Estimated by a model fitted to DFT

{"formula": "TaAs(103) [I41md] deposited on RhTe(10-11) [P63/mmc]", "xc": "surrogate r2SCAN+rVV10", "work of separation [J/m²]": 1.8}
{"formula": "Pm-3m Fe4N(111) on Pm-3m MgPd(111)", "xc": "surrogate r2SCAN+rVV10", "work of separation [J/m²]": 3}